Estimated by a model fitted to DFT

BaAgSb(10-12) on top of InSb(110) was studied in surrogate r2SCAN+rVV10, where its work per unit area to separate the interface into two free surfaces equals 0.9 J/m2.